This document contains no calculations or measurements, only machine-learned estimates of what each named method would give. Some random noise has been added.

Going by surrogate r²SCAN, the work of separation (relaxed, with the impurity staying on whichever surface gives the lower energy) for Os(0001)/δ-MoN-type MoN(10-10) with Mg at a dose of 3.1e14 cm^-2 between film and substrate (remark: not checked against measurements) should be about 0.8 J/m2.
In the case of a layer of Ni(001) on a substrate of ZrO2(-111) (baddeleyite type) with 1/4 ML of F sandwiched between them (remark: not checked against measurements), the relaxed separation energy per unit area from surrogate r²SCAN is about 1.0 J/m2.
The interfacial work of separation (both surfaces relaxed, impurity retained by the one that binds it more strongly) obtained with surrogate r²SCAN for Sn(100)/rock salt-type ZrN(110) with an amount of O equivalent to 1.20 ML between film and substrate (remark: not checked against measurements) is about 0.90 J/m2.
The surrogate r²SCAN prediction for the relaxed work of separation of Rh(001) in contact with SiO2(0001) (quartz type) across an interface containing O impurities at 2.9e14 cm⁻² (remark: not checked against measurements) is about 0.1 J/m2.
Property: relaxed adhesion energy (work per area to split the interface, minimized over which surface keeps the impurity); system: Cr(110) on C-terminated tungsten carbide-type WC(0001) with 13.7 atoms of Cl per square nanometre between them (remark: this method has passed no lab check, and failed one on pairs that react); surrogate r²SCAN+rVV10 value: about 1.3 J/m2.
